Task: estimate the ML-r2SCAN with HSE06 band edges result for an interstitial H atom (H$_\text{i}$) in ZnZrNb$_2$O$_8$ (space group P2, No. 3) (remark: further charges may be stable).
Answer: (0/−) thermodynamic transition level below the conduction band edge 0.44 eV

Task: estimate the ML-r2SCAN meta-GGA result for ScZr$_3$C$_2$ (space group R$\bar{3}$m, No. 166).
Answer: visible light transmittance of a 10 nm film 42.3 %